Estimates, from a fitted model

ML-estimated fundamental gap [eV]
ordered Ba1.5Ca0.5GeO3: 3.05
Cs1.4Rb0.6Cd3Se4 (C2/c, #15): 2.46
CaSm2O4: 5.16
PrP2AuO8 (I41/amd): 2.91
BaSr2WO6: 3.67
Gd0.4Nd0.6Ga3B4O12: 6.05
Cs2S2H4HgO2: 2.95
Cu3LiTi2O6: 2.28
Ba2MgS5 (Pnma): 2.71
SrFeSeS: 0.97
selenium hexafluoride: 6.77
Li2CdCuSiS5: 2.99
Mg2In2Hg2Te3S4: 1.73
Ag2MoS4: 1.81
As0.4RuSSe0.6: 1.08
FeSbSe2Cl: 1.15